Estimates for ideal, clean interfaces

With ML-predicted r²SCAN+rVV10, we obtain for Ni(111) on TaB(111) (CrB structure) (remark: this method has passed no lab check, and failed one on pairs that react) a work of separation of 4.72 J/m².
Calculations on the Hf3Ge2 (110) (P4/mbm)/Lu2Sn2O7 (110) (Fd-3m) interface with ML-predicted r²SCAN+rVV10 (remark: this method failed a lab check: work of separation) yield a work of separation of 2.86 J/m².
With ML-predicted r²SCAN+rVV10, we obtain for the Ir2Si (001) (Pnma)/VN (100) (Fm-3m) interface a work of separation of 2.12 J/m².
With ML-predicted r²SCAN+rVV10, we obtain for the ScRh3 (100) (Pm-3m)/Pd20Te7 (01-12) (R-3) interface a work of separation of 3.37 J/m².
Calculations on the NbIr (101) (P4/mmm)/GeO2 (10-10) (P3_121) interface with ML-predicted r²SCAN+rVV10 (remark: this method failed a lab check: work of separation) yield a work of separation of 3.83 J/m².
With ML-predicted r²SCAN+rVV10, we obtain for the SiO2 (10-10) (P3_221)/BiGaO3 (010) (Pcca) interface a work of separation of 1.46 J/m².
With ML-predicted r²SCAN+rVV10, we obtain for the Ru (10-10) (P6_3/mmc)/Ta3B2 (111) (P4/mbm) interface a work of separation of 6.27 J/m².
With ML-predicted r²SCAN+rVV10, we obtain for the MoO2 (100) (P4_2/mnm)/Ga2AsP (100) (P-4m2) [zincblende (110)] interface (remark: this method failed a lab check: work of separation) a work of separation of 0.64 J/m².
With ML-predicted r²SCAN+rVV10, we obtain for the V2AlC (0001) (P6_3/mmc)/MoC (11-20) (P-6m2) interface a work of separation of 5.88 J/m².
With ML-predicted r²SCAN+rVV10, we obtain for the PtTe2 (0001) (P-3m1)/Mn2Au (001) (I4/mmm) interface a work of separation of 1.62 J/m².
With ML-predicted r²SCAN+rVV10, we obtain for P4/mmm TiAl(101) on Pm-3m NiAl(110) a work of separation of 3.33 J/m².
Calculations on the MgI2 (0001) (P-3m1)/Ba3P2O8 (0001) (R-3m) interface with ML-predicted r²SCAN+rVV10 yield a work of separation of 0.22 J/m².